Surrogate-model predictions for possibly hypothetical materials (not calculations).

## CdGa2Te2Se2 (space group I-4)
ML-r2SCAN+rVV10 results
remark: without LO-TO splitting
highest Γ-point phonon frequency: 234 cm-1

## β-Ga1.75In0.25O3–β-Al0.25In0.5Ga1.25O3 heterointerface, coherently strained to (010)-oriented β-Al0.25In0.25Ga1.5O3
an ML model of a dielectric-dependent hybrid with spin–orbit coupling results
remark: this method failed a lab check
valence band step from β-Al0.25In0.5Ga1.25O3 to β-In0.25Ga1.75O3: -0.16 eV